Estimates for ideal, clean interfaces

We ran ML-predicted r²SCAN+rVV10 on Pm-3n Nb3Sn(100) on Fd-3m YRh2(100) and found that its ideal work of separation (W_sep) is 4.63 J/m². We ran ML-predicted r²SCAN+rVV10 on Pd3Sn (100) on a LaRh (111) substrate and found that its ideal work of separation (W_sep) is 3.07 J/m².